# Surrogate-model predictions for possibly hypothetical materials (not simulated directly)

When Ni₂Si (101) on ScF₃ (100) is calculated with ML-r²SCAN+rVV10 with HSE06 band edges (remark: this method failed a lab check), the Ec − EF at the interface is 2.43 eV.

When Dy (0001) on Ba₂ZnN₂ (001) is calculated with ML-r²SCAN+rVV10 with HSE06 band edges (remark: this method failed a lab check; 4f levels left out), the Ec − EF at the interface is 0.24 eV.

We ran ML-r²SCAN+rVV10 with HSE06 band edges on Nb (110) on RbLuO₂ (101̄4) (remark: this method failed a lab check) and found that its Ec − EF at the interface is 1.04 eV.

When InTe (111) on ferroelectric orthorhombic ZrO₂ (110) is calculated with ML-r²SCAN+rVV10 with HSE06 band edges (remark: this method failed a lab check), the Ec − EF at the interface is 1.79 eV.

When Nb (110) on Li₃As (0001) is calculated with ML-r²SCAN+rVV10 with HSE06 band edges (remark: this method failed a lab check), the Ec − EF at the interface is -0.22 eV.

When I41/amd MoB(001) on Pbca ZnAs(001) is calculated with ML-r²SCAN+rVV10 with HSE06 band edges (remark: this method failed a lab check), the Ec − EF at the interface is 0.65 eV.

When TiC (100) on MgGeP₂ (110) is calculated with ML-r²SCAN+rVV10 with HSE06 band edges (remark: this method failed a lab check), the Ec − EF at the interface is 0.96 eV.

We ran ML-r²SCAN+rVV10 with HSE06 band edges on LaB₆ (111) on RbBr (100) (remark: this method failed a lab check) and found that its Ec − EF at the interface is 1.94 eV.

When AuZn (100) on Ca₃AsN (100) is calculated with ML-r²SCAN+rVV10 with HSE06 band edges (remark: this method failed a lab check), the Ec − EF at the interface is 1.13 eV.

We ran ML-r²SCAN+rVV10 with HSE06 band edges on Ni₃P (110) on Cu₃VS₄ (110) (remark: this method failed a lab check) and found that its Ec − EF at the interface is 0.96 eV.

We ran ML-r²SCAN+rVV10 with HSE06 band edges on TbHg (100) on La₂SiO₅ (010) (remark: this method failed a lab check; 4f levels left out) and found that its Ec − EF at the interface is 1.18 eV.

We ran ML-r²SCAN+rVV10 with HSE06 band edges on Fm-3m Ag(111) on Pnma Sr2Ge(001) (remark: this method failed a lab check) and found that its Ec − EF at the interface is 0.48 eV.